Surrogate-model predictions

HfO4Si (space group I41/amd), Sn-Sn pair (SnHf–SnHf) by ML-predicted HSE06 hybrid DFT -> Eb (energy released on pairing) for neutral pair from neutral constituents -0.04 eV
4H-CSi, Sc-Sn pair (ScSi–SnC) by surrogate HSE06 hybrid DFT -> Eb (energy released on pairing) for Sc_Si⁰ + Sn_C²⁺ + h⁺ → (Sc_Si-Sn_C)³⁺ 1.53 eV
wurtzite GaN (space group P63mc), C on Ga's site next to Se on N's site by surrogate HSE06 hybrid DFT -> Eb (energy released on pairing) for C_Ga⁺ + Se_N⁺ → (C_Ga-Se_N)²⁺ 0.55 eV
zinc-blende GeSi (space group F-43m), Mg-Sc pair (MgGe–ScSi), ordered alloy phase by ML-predicted HSE06 hybrid DFT -> Eb (energy released on pairing) for Mg_Ge²⁻ + Sc_Si⁻ → (Mg_Ge-Sc_Si)³⁻ -0.89 eV
bixbyite In2O3, Ga-Na pair (GaIn–NaIn) by ML-HSE06 hybrid DFT -> Eb (energy released on pairing) for neutral pair from neutral constituents 0.49 eV
monoclinic HfO2 (space group P21/c), Lu-Sn pair (LuHf–SnHf) by surrogate HSE06 hybrid DFT -> Eb (energy released on pairing) for Lu_Hf⁻ + Sn_Hf⁰ → (Lu_Hf-Sn_Hf)⁻ 0.06 eV
m-O2Zr, N-W pair (NO–WZr) by ML-HSE06 hybrid DFT -> Eb (energy released on pairing) for N_O⁴⁺ + W_Zr²⁺ → (N_O-W_Zr)⁶⁺ -1.2 eV
β-Ga2O3, Br-Ca pair (BrO–CaGa) by surrogate HSE06 hybrid DFT -> Eb (energy released on pairing) for Br_O⁺ + Ca_Ga⁻ → (Br_O-Ca_Ga)⁰ 0.45 eV
HfZrO4 (space group Pc), Ge on Hf's site next to Si on Zr's site, an ordered alloy by estimated HSE06 hybrid DFT -> Eb (energy released on pairing) for neutral pair from neutral constituents 0.55 eV
rutile O2Sn, Cr-Fe pair (Cr_i–Fe_i) by ML-HSE06 hybrid DFT -> Eb (energy released on pairing) for Cr_i³⁺ + Fe_i³⁺ → (Cr_i-Fe_i)⁶⁺ -2.19 eV
θ-Al2O3 (space group C2/m), In on Al's site next to N on O's site by ML-predicted HSE06 hybrid DFT -> Eb (energy released on pairing) for In_Al⁰ + N_O³⁺ → (In_Al-N_O)³⁺ -0.12 eV
OZn, Li-Zn pair (Li_i–Zn_i) by ML-HSE06 hybrid DFT -> Eb (energy released on pairing) for Li_i⁺ + Zn_i²⁺ → (Li_i-Zn_i)³⁺ -0.82 eV
InP, Ag-P pair (AgIn–PIn) by ML-predicted HSE06 hybrid DFT -> Eb (energy released on pairing) for Ag_In²⁻ + P_In²⁺ → (Ag_In-P_In)⁰ 1.26 eV
GaInO4Zn (space group P2/m), Zn-Zr pair (ZnGa–ZrZn), ordered alloy phase by surrogate HSE06 hybrid DFT -> Eb (energy released on pairing) for Zn_Ga⁻ + Zr_Zn²⁺ → (Zn_Ga-Zr_Zn)⁺ 0.8 eV
wurtzite BeO (space group P63mc), N on O's site next to interstitial C by estimated HSE06 hybrid DFT -> Eb (energy released on pairing) for N_O⁻ + C_i⁰ → (N_O-C_i)⁻ 1.18 eV
Si, Pd-Na pair (Pd_Si–Na_i) by ML-HSE06 hybrid DFT -> Eb (energy released on pairing) for Pd_Si⁰ + Na_i⁺ → (Pd_Si-Na_i)⁺ 0.24 eV
AlN, Be-Cl pair (BeAl–ClN) by estimated HSE06 hybrid DFT -> Eb (energy released on pairing) for Be_Al⁻ + Cl_N⁰ → (Be_Al-Cl_N)⁻ 1.17 eV
h-BN (space group P63/mmc), Ta on B's site next to a vacancy of N by ML-HSE06 hybrid DFT -> Eb (energy released on pairing) for Ta_B⁰ + Va_N⁻ → (Ta_B-Va_N)⁻ 4.68 eV
α-quartz SiO2 (space group P3221), S on O's site next to Te on O's site by ML-HSE06 hybrid DFT -> Eb (energy released on pairing) for EF at the VBM 0.41 eV
Ge, Al-Pd pair (AlGe–PdGe) by ML-HSE06 hybrid DFT -> Eb (energy released on pairing) for neutral pair from neutral constituents 0.66 eV
2H-Se2W, Br-Ta pair (BrSe–TaW) by ML-predicted HSE06 hybrid DFT -> Eb (energy released on pairing) for neutral pair from neutral constituents 2.03 eV
2H-S2W (space group P63/mmc), La-Ti pair (LaW–TiW) by estimated HSE06 hybrid DFT -> Eb (energy released on pairing) for neutral pair from neutral constituents 1.01 eV